Surrogate-model predictions

- CuAu$_3$ (111) (Pm$\bar{3}$m) on a SrTl (111) (Pm$\bar{3}$m) substrate: estimated r²SCAN+rVV10 work of separation 2 J/m²
- film of Ga (010) on Al-terminated LiAlO$_2$ (101) (γ-LiAlO2 structure): estimated r²SCAN+rVV10 (remark: this method failed a lab check: a work of adhesion's change between two substrates) work of separation 1.1 J/m²
- CoGa$_3$ (001) (P4$_2$/mnm) on a TaMoN (001) (P4/nmm) substrate: estimated r²SCAN+rVV10 work of separation 1.9 J/m²
- Pnma Co2Si(001) on I4/mmm In(110): estimated r²SCAN+rVV10 work of separation 2.3 J/m²
- GaP (110) (F$\bar{4}$3m) on a LaAlO$_3$ (01$\bar{1}$2) (R$\bar{3}$c) substrate: estimated r²SCAN+rVV10 work of separation 0.8 J/m²
- BeTe (110) (F$\bar{4}$3m) on a RuAl$_2$ (001) (Fddd) substrate: estimated r²SCAN+rVV10 work of separation 1.1 J/m²
- Pt$_2$Ge$_3$ (100) (Pnma) on an YB$_2$ (10$\bar{1}$0) (P6/mmm) substrate: estimated r²SCAN+rVV10 work of separation 3.5 J/m²
- Au(001) on SnO(001) (litharge structure): estimated r²SCAN+rVV10 (remark: this method failed a lab check: a work of adhesion's change between two substrates) work of separation 1.3 J/m²